Formula	Symmetry	Method	Result
CoMoF5	I-4	ML-r2SCAN+U	effective hole mass 15.1 m0
C$_{11}$H$_{10}$N$_4$O$_3$	Aea2, #41	ML-r2SCAN+rVV10	effective hole mass 6.8 m0
Na$_{16}$SnGe$_3$Se$_4$S$_{12}$	P2$_1$, #4	ML-DFT-r2SCAN	effective hole mass 4.5 m0
Rb2Mn10Cr3P12O51	Pmn21	ML-DFT-r2SCAN	effective hole mass 9.7 m0
(H$_3$O)Zr$_2$O$_2$Cl$_3$·5H$_2$O	P$\bar{1}$, #2	ML-r2SCAN+rVV10	effective hole mass 12.5 m0
Cs$_3$LaAc$_2$S$_6$	Ccce, #68	ML-r2SCAN+rVV10	effective hole mass 1.75 m0
Hf$_7$Si$_3$SnO$_{20}$	P$\bar{1}$, #2	ML-DFT-r2SCAN	effective hole mass 6.6 m0
K$_2$NiCl$_5$	P4/mmm, #123	ML-r2SCAN+U+rVV10	effective hole mass 1.17 m0
Ba$_3$Ta$_2$VO$_9$	P$\bar{3}$m1, #164	ML-r2SCAN+U	effective hole mass 2.72 m0
AcH$_2$O$_2$F	P2$_1$/m, #11	ML-DFT-r2SCAN	effective hole mass 2.22 m0
Pb$_2$Hf$_2$Ge$_{11}$O$_{30}$	C2/m, #12	ML-DFT-r2SCAN	effective hole mass 2.13 m0
Ca$_2$Sc$_2$O$_5$	Fmmm, #69	ML-r2SCAN+U	effective hole mass 1.55 m0
K$_2$SnSe$_5$	I4/mcm, #140	ML-r2SCAN+rVV10	effective hole mass 1.45 m0
Ba2YS6	P21/m	ML-r2SCAN+rVV10	effective hole mass 1.57 m0
C$_{23}$H$_{14}$Br$_2$O	P$\bar{1}$, #2	ML-r2SCAN+rVV10	effective hole mass 7.7 m0
C$_6$H$_{20}$Ga$_3$O$_8$P	P2$_1$, #4	ML-r2SCAN+rVV10	effective hole mass 19.6 m0
Fr$_2$PbCl$_4$	I4/mmm, #139	ML-r2SCAN+rVV10	effective hole mass 0.35 m0
CaSrYBiO$_6$	R3, #146	ML-DFT-r2SCAN	effective hole mass 4.3 m0
BaAg$_2$SeS	I4cm, #108	ML-r2SCAN+rVV10	effective hole mass 0.85 m0
CsRb$_7$O$_{24}$F$_2$	P1, #1	ML-DFT-r2SCAN	effective hole mass 11.7 m0
MgPtF6	P-1	ML-DFT-r2SCAN	effective hole mass 6.8 m0
ordered Mg$_{2.875}$Hg$_{0.125}$N$_2$	P1, #1	ML-HSE06 with spin-orbit coupling where it matters, averaged at 300 K, over all directions	average hole effective mass (HSE06) 3.6 m0
BeAl2Se4	Pmn21	ML-r2SCAN+rVV10	effective hole mass 1.00 m0
Tl$_2$MgSnS$_4$	I$\bar{4}$2m, #121	ML-r2SCAN+rVV10	effective hole mass 0.62 m0
Ac$_3$Lu$_2$PO$_9$	P$\bar{3}$m1, #164	ML-r2SCAN+U	effective hole mass 1.68 m0
CaYNaS3	P-1	ML-r2SCAN+rVV10	effective hole mass 1.13 m0
Li$_3$AuS$_2$	Ibam, #72	ML-DFT-r2SCAN	effective hole mass 0.71 m0
Ge$_{20}$H$_{25}$NO$_5$	P1, #1	ML-r2SCAN+rVV10	effective hole mass 3.12 m0
LiBaSr$_2$Sc$_2$GaP$_2$O$_5$	I$\bar{4}$m2, #119	ML-r2SCAN, without spin-orbit coupling, averaged at 300 K, over all directions	direction-averaged hole mass 0.64 m0
K$_4$Al$_2$Ta$_{11}$O$_{20}$F	I4/mmm, #139	ML-DFT-r2SCAN	effective hole mass 2.88 m0
AlTiV$_2$O$_6$	R3, #146	ML-r2SCAN+U	effective hole mass 8.6 m0
RaGaLaO6	P312	ML-DFT-r2SCAN	effective hole mass 3.3 m0